Estimated by a model fitted to DFT

At the estimated HSE06 level, the Ge_Ti-Re_Sr pair in tetragonal SrTiO3 (space group I4/mcm) shows a neutral binding energy of -0.1 eV.
According to ML-estimated HSE06, a complex of copper substituting for hafnium and lithium in place of one hafnium atom in m-HfO2 has a binding energy of the pair in charge state 0 of 1.24 eV.
According to estimated HSE06, the Sr_Si-Zn_Si complex in β-Si3N4 (space group P63/m) has a binding energy (positive if they attract) (Sr_Si(0) + Zn_Si(-1) → Sr_Si–Zn_Si(-1)) of 1.06 eV.
According to ML-HSE06, substitutional N on the O site next to substitutional Zn on the Si site in α-quartz SiO2 has a defect-pair binding energy for N_O(0) + Zn_Si(-2) → N_O–Zn_Si(-2) of 0.02 eV.
At the estimated HSE06 level, In on Ca's site next to Li on Ca's site in CaF2 (space group Fm-3m) shows a binding energy (positive if they attract) (Fermi level at the conduction band's bottom) of -0.17 eV.
At the surrogate HSE06 level, In on Si's site next to P on C's site in 4H-SiC (space group P63mc) shows a charge-conserving binding energy for In_Si(-1) + P_C(+1) → In_Si–P_C(0) of 0.38 eV.
According to ML-estimated HSE06, Ti replacing a B atom next to a Li atom at an interstitial site in h-BN (space group P63/mmc) has a neutral complex dissociation energy of 2.8 eV.
At the estimated HSE06 level, a Sb atom occupying a Si site paired with Zn at a Si site in diamond cubic Si (space group Fd-3m) shows an energy lowering upon pairing, Sb_Si(+1) + Zn_Si(-2) → Sb_Si–Zn_Si(-1) of 1.2 eV.
According to surrogate HSE06, Be on the In sublattice paired with the Ge_In substitutional defect at nearest-neighbour distance in cubic In2O3 has a binding energy of the neutral pair of 1.9 eV.
According to estimated HSE06, an extra Cr atom between lattice sites and the La_Ga substitutional defect on neighbouring sites in zinc-blende GaP has a binding energy (positive if they attract) (Fermi level at the conduction band's bottom) of 0.25 eV.
According to ML-estimated HSE06, Sr on Sn's site next to Ti on Sn's site in rutile SnO2 has an energy released by the reaction Sr_Sn(-2) + Ti_Sn(0) → Sr_Sn–Ti_Sn(-2) of 0.4 eV.
According to ML-predicted HSE06, a complex of Na at a Si site and Na in place of one Si atom in hafnon, HfSiO4 has a binding energy (positive if they attract) (Na_Si(0) + Na_Si(+1) → Na_Si–Na_Si(+1)) of 2.3 eV.
According to estimated HSE06, Be on Ti's site next to a vacancy of O in rutile TiO2 has an energy gain upon Be_Ti(-2) + v_O(+1) → Be_Ti–v_O(-1) of 0.33 eV.
According to ML-estimated HSE06 hybrid DFT, interstitial fluorine next to interstitial vanadium in InGaZnO$_{4}$ (space group P2/m, no. 10) (an ordered alloy) has a binding energy (positive if they attract) (F_i(-1) + vanadium_i(+1) → F_i–vanadium_i(0)) of 0.87 eV.
At the ML-predicted HSE06 level, Se on the As site next to an O_i interstitial in cubic BAs shows a binding energy (Fermi level at the valence band's top) of 0.18 eV.
According to ML-HSE06, the first-neighbour pair formed by Al at a site normally held by Mg and P on the Mg sublattice in MgO (space group Fm-3m) has a complex binding energy, Al_Mg(+1) + P_Mg(+3) → Al_Mg–P_Mg(+4) of -0.72 eV.
At the ML-estimated HSE06 level, one Ti atom in place of a host Ga atom and N on the As sublattice on neighbouring sites in CuAu-type InGaAs2 (an ordered alloy) shows a binding energy (positive if they attract) (N_As(0) + Ti_Ga(+1) → N_As–Ti_Ga(+1)) of 0.07 eV.
According to ML-predicted HSE06, a complex of Br replacing an As atom and interstitial Li in zinc-blende GaAs has a binding energy (positive if they attract) (Fermi level at mid-gap) of -0.6 eV.
According to surrogate HSE06, the W_Sn-V_O pair in α-SnO has a binding energy (positive if they attract) (between neutral defects) of 0.29 eV.
According to estimated HSE06, the As_Al-Hf_Al pair in wurtzite AlN has a binding energy (positive if they attract) (between neutral defects) of 1.14 eV.
According to ML-predicted HSE06, an O_i interstitial beside substitutional Ga on the Zr sublattice in monoclinic ZrO2 (space group P21/c) has a binding energy (attraction positive) for Ga_Zr(-1) + O_i(+2) → Ga_Zr–O_i(+1) of 1.36 eV.
According to estimated HSE06, a nearest-neighbor pair of an extra, interstitial C atom and N at an O site in beta-Ga2O3 has a binding energy at E_F = mid-gap of 1.94 eV.
At the estimated HSE06 level, an extra Se atom between lattice sites in the first coordination shell of one Zr atom in place of a host W atom in 2H-WSe2 shows a binding energy (positive if they attract) (between neutral defects) of 0.44 eV.
According to ML-HSE06, F on O's site next to interstitial C in bixbyite Sc2O3 has a binding energy (positive if they attract) (Fermi level at mid-gap) of -0.01 eV.